Predictions of a model fitted to DFT for known or invented materials (not simulated directly)

Formula  Functional  Interfacial energy [J/m^2]
film of YIn3 on AlGaAs2(001)  ML-DFT (r2SCAN)  0.12
film of YAu on β-Ga2O3(-201)  ML-DFT (r2SCAN)  -4.40
film of Ti3Ir on CdSe(0001)  ML-DFT (r2SCAN)  -0.40
film of Sc3CoC4 on α-Ga2O3(0001)  ML-DFT (r2SCAN)  -4.38